Machine-learning estimates, not calculations

TiAl (101)/RhSi (110) by surrogate r2SCAN+rVV10 (remark: this method has passed no lab check, and failed one on pairs that react) => work of separation 3.3 J/m²
cubic Mo3Si (110)/NaCl-type LiI (110) junction by surrogate r2SCAN+rVV10 (remark: this method failed a lab check: work of separation) => work of separation 1 J/m²
cubic Fe (110)/tetragonal RuIn3 (101) junction by surrogate r2SCAN+rVV10 (remark: this method failed a lab check: work of separation) => work of separation 2.7 J/m²
FeB-type TiB (101)/MAX-phase Zr2InN (0001) junction by surrogate r2SCAN+rVV10 => work of separation 4.2 J/m²
cubic PrH2 (110)/face-centered cubic Al (100) junction by surrogate r2SCAN+rVV10 => work of separation 1.3 J/m²
cubic LaCd (111)/hexagonal Ta4AlC3 (0001) junction by surrogate r2SCAN+rVV10 => work of separation 2.8 J/m²
rhombohedral RbErS2 (0001)/cubic Cs2TeBr6 (111) junction by surrogate r2SCAN+rVV10 => work of separation 0.3 J/m²
P63/mmc Ti2GaN(0001) on Ama2 Sr2SnS4(100) by surrogate r2SCAN+rVV10 (remark: this method failed a lab check: work of separation) => work of separation 2.8 J/m²
monoclinic Ir4Si5 (001)/1T-PtTe2 (0001) junction by surrogate r2SCAN+rVV10 => work of separation 1.1 J/m²
hexagonal SrAgP (10-10)/cubic BaZrO3 (100) junction by surrogate r2SCAN+rVV10 => work of separation 0.9 J/m²
P213 OsSi(110) on P213 RuSi(110) by surrogate r2SCAN+rVV10 => work of separation 5.6 J/m²
C2/c SnNb2O6(100) on Pnma PbBr2(001) by surrogate r2SCAN+rVV10 => work of separation 0.2 J/m²
cubic TbHg (110)/cubic ScPtSb (110) junction by surrogate r2SCAN+rVV10 (remark: this method failed a lab check: work of separation) => work of separation 2.1 J/m²
P-3m1 NiTe2(0001) on R-3m La2GeI2(0001) by surrogate r2SCAN+rVV10 (remark: this method failed a lab check: work of separation) => work of separation 0.2 J/m²
CrB-type TaB (001)/cubic ScPdSb (110) junction by surrogate r2SCAN+rVV10 (remark: this method failed a lab check: work of separation) => work of separation 2.7 J/m²
Pb(001) on CaO(001) (rock salt structure) by surrogate r2SCAN+rVV10 (remark: this method failed a lab check: a work of adhesion's change between two substrates) => work of separation 0.4 J/m²